Values estimated by a neural network (not simulated directly):

B2O3(01-12) in R3, from the bulk band edges by ML-r2SCAN → ionization potential 8.7 eV
R-3m RbErO2(10-14) on I-42d CuGaSe2(101), fit 2 by ML-r2SCAN+rVV10 with HSE06 band edges (remark: 4f levels left out) → valence offset (film less substrate) -1.0 eV
Hf3Zr gate electrode on a-HfSiO4 by ML-r2SCAN (remark: a learned potential made the glass) → unrelaxed work of separation 3.0 J/m²
IrTe2/1L-HfSe2 contact by ML-r2SCAN+rVV10 with HSE06 band edges (remark: this method failed a lab check) → electron barrier 0.3 eV